Sn2Ir3WSe5S8 in P-3m1, (01-13) surface
functional: ML-DFT-r2SCAN
surface energy σ: 0.55 J/m^2

monoclinic Al₂MgP₄Sn in Pc, Al vacancy (V_Al)
functional: ML-DFT-HSE06
remark: further charges may be stable
(0/1-) thermodynamic transition level above the valence band edge: 1.38 eV

La2MgPd in P4/mmm
functional: ML-DFT-r2SCAN
heat of formation: -0.43 eV/atom

tetragonal CaLa₂Te₄ in I4̄2d, (1 0 2) facet
functional: ML-r2SCAN+rVV10
surface energy σ: 0.65 J/m^2

monoclinic ordered Sn₀.₇₅Ge₀.₂₅PO₄ in P2₁
functional: ML-DFT-r2SCAN
mh*: 3.6 m_0

a-(SiO₂)₀.₅₁₈(B₂O₃)₀.₂₀₅(ZrO₂)₀.₂₇₇
functional: ML-DFT-r2SCAN
remark: a learned potential made the glass
ε(0): 6.24

Ag(111) deposited on Li-terminated γ-LiAlO2-structured LiAlO₂(101)
functional: ML-r2SCAN+rVV10
remark: this method failed a lab check
interfacial cleavage energy: 0.53 J/m^2

orthorhombic Ga₂GeZr in Amm2, (1 1 0) facet
functional: an ML model of the study of adsorption in HSE06 (starting from r2SCAN's structures)
energy of adsorption of OH from the Heyd–Scuseria–Ernzerhof (HSE06) functional: -1.02 eV

trigonal ordered Mg₀.₅Cd₀.₅O in P3m1, H at an interstitial site (Hᵢ), optimal growth conditions for forming the defect
functional: ML-r2SCAN+rVV10 with HSE06 band edges
remark: further charges may be stable
defect formation energy with EF halfway between the VBM and CBM: -0.04 eV

triclinic CrHN₃ in P1
functional: ML-HSEsol
estimated Eg: 1.10 eV

triclinic La₁₆NiO₄₈W₇ in P1
functional: ML-DFT-HSE06
estimated Eg: 2.04 eV

cubic BaCaO₆SnZr in F4̄3m, (3 3 1) facet
functional: ML-r2SCAN+rVV10
surface energy σ: 1.58 J/m^2